Properties predicted by machine learning for real and hypothetical materials

We ran ML-DFT-r2SCAN on BFrI2O3Zn2 (space group R32, rhombohedral) (remark: without LO-TO splitting) and found that its top optical phonon is 1288 cm⁻¹. We ran ML-HSEsol on Ag2Al2SeTe3 (space group C2, monoclinic) (remark: without LO-TO splitting) and found that its top optical phonon is 348 cm⁻¹. When Ba2S2SiTe2 (space group P2_1/m, monoclinic) is calculated with ML-r²SCAN+rVV10 (remark: without LO-TO splitting), the top optical phonon is 503 cm⁻¹. When Cs4TaP2F19 (space group R-3m) is calculated with ML-DFT-r2SCAN (remark: without LO-TO splitting), the top optical phonon is 857 cm⁻¹. We ran ML-r²SCAN+rVV10 on Ba3Cl2Te2 (space group Pmn2_1, orthorhombic) (remark: without LO-TO splitting) and found that its top optical phonon is 161 cm⁻¹. We ran ML-DFT-r2SCAN on Bi3O28PaY12 (space group C2/m, monoclinic) (remark: without LO-TO splitting) and found that its top optical phonon is 687 cm⁻¹. We ran ML-DFT-r2SCAN on Ag5S9Te3Tl3Zr4 (space group P1, triclinic) (remark: without LO-TO splitting) and found that its top optical phonon is 348 cm⁻¹. We ran ML-DFT-r2SCAN on Fe2GaK3O6 (space group P2_1, monoclinic) (remark: without LO-TO splitting) and found that its top optical phonon is 764 cm⁻¹. When Gd3VO6 (space group I-4m2) is calculated with ML-DFT-r2SCAN (remark: without LO-TO splitting), the top optical phonon is 650 cm⁻¹. When Be4HfO7Pb (space group F-43m, cubic) is calculated with ML-DFT-r2SCAN (remark: without LO-TO splitting), the top optical phonon is 896 cm⁻¹. We ran ML-r²SCANh on NaNbO3 (space group R-3, rhombohedral) (remark: without LO-TO splitting) and found that its top optical phonon is 787 cm⁻¹. We ran ML-DFT-HSE06 on CaNb2O6 (space group C222_1, orthorhombic) (remark: without LO-TO splitting) and found that its top optical phonon is 918 cm⁻¹.